Surrogate-model predictions

1. wurtzite BeO (No. 186), Cl–As complex (Cl$_{\mathrm{i}}$–As$_{\mathrm{O}}$): estimated HSE06 (remark: shallow levels aren't counted) transition level above valence band (+2/+1) 2.06 eV